Ga2WN4 (space group I-42d, no. 122), temperature: 300 K; ML-r²SCAN+rVV10; isotopically pure lattice thermal conductivity 41 W/(m K)
Zn4HgCd4S9 (space group P3m1, no. 156), temperature: 300; ML-r2SCAN; mean lattice thermal conductivity with one isotope of each element at 300 K by the Boltzmann equation in r2SCAN 3 W/(m K)
LiHo2Nb2AlSi2O14 (space group C2/c, no. 15), temperature: 300 K; ML-r2SCAN; isotopically pure lattice thermal conductivity 2.8 W/(m K)
Ca4OF6 (space group P-1, no. 2); ML-r2SCAN; mean lattice thermal conductivity with one isotope of each element at 300 K by the Boltzmann equation in r2SCAN 4 W/(m K)
CoSO4 (space group P21/c, no. 14), temperature: 300 K; ML-r²SCAN+U; isotopically pure lattice thermal conductivity 2.4 W/(m K)
CaBON (space group R3m), temperature: 300; ML-r2SCAN; mean lattice thermal conductivity with one isotope of each element at 300 K by the Boltzmann equation in r2SCAN 12 W/(m K)
Re2O7 (space group R-3, no. 148); ML-r2SCAN; mean lattice thermal conductivity with one isotope of each element at 300 K by the Boltzmann equation in r2SCAN 1.2 W/(m K)
MgMn2V2O8 (space group Amm2, no. 38), temperature: 300 K; ML-r²SCAN+U; isotopically pure lattice thermal conductivity 3 W/(m K)
Li4MgZn2S5 (space group P-4m2); ML-r²SCAN+rVV10; mean lattice thermal conductivity with one isotope of each element at 300 K by the Boltzmann equation in r2SCAN 9 W/(m K)
La2SnS5 (space group Pbam, no. 55), temperature: 300 K; ML-r2SCAN; isotopically pure lattice thermal conductivity 2.3 W/(m K)
LiYAlPN4 (space group I-4, no. 82), temperature: 300 K; ML-r2SCAN; isotopically pure lattice thermal conductivity 12 W/(m K)
Ca2Ti4O9F2 (space group C2/m), at 300 K; ML-r2SCAN; isotopically pure lattice thermal conductivity 3 W/(m K)
Zn3AgB6AsSe15 (space group Pc, no. 7), temperature: 300 K; ML-r²SCAN+rVV10; isotopically pure lattice thermal conductivity 1.2 W/(m K)
V6Cd9CO26 (space group P21, no. 4), temperature: 300 K; ML-r2SCAN; isotopically pure lattice thermal conductivity 0.9 W/(m K)
ordered Mg0.5Hg0.5S (space group R-3m, no. 166), temperature: 300; ML-r2SCAN; mean lattice thermal conductivity with one isotope of each element at 300 K by the Boltzmann equation in r2SCAN 8 W/(m K)
Ba6YFe(BO3)6 (space group R-3, no. 148), temperature: 300 K; ML-r²SCAN+U; isotopically pure lattice thermal conductivity 2.0 W/(m K)
MgIn2Te4 (space group I-42m, no. 121), temperature: 300 K; ML-r²SCAN+rVV10; isotopically pure lattice thermal conductivity 4 W/(m K)
Rb2CoV2O7 (space group P-421m, no. 113), temperature: 300 K; ML-r²SCAN+U; isotopically pure lattice thermal conductivity 1.0 W/(m K)
Rb3Pu2HSeO10 (space group P-1), at 300 K; ML-r2SCAN; isotopically pure lattice thermal conductivity 1.2 W/(m K)
HfMn3Cu6Ge3Se14 (space group C2/c, no. 15); ML-r²SCAN+rVV10; mean lattice thermal conductivity with one isotope of each element at 300 K by the Boltzmann equation in r2SCAN 1.5 W/(m K)
Sr2LiO2Cl (space group R-3m), at 300 K; ML-r2SCAN; isotopically pure lattice thermal conductivity 4 W/(m K)
Dy2AgAuO4 (space group P-6m2, no. 187), temperature: 300 K; ML-r2SCAN; isotopically pure lattice thermal conductivity 11 W/(m K)
Sr3CoMnO6 (space group R-3c, no. 167), temperature: 300 K; ML-r²SCAN+U; isotopically pure lattice thermal conductivity 5 W/(m K)
BaZnO2 (space group Pnma, no. 62), temperature: 300 K; ML-r2SCAN; isotopically pure lattice thermal conductivity 4 W/(m K)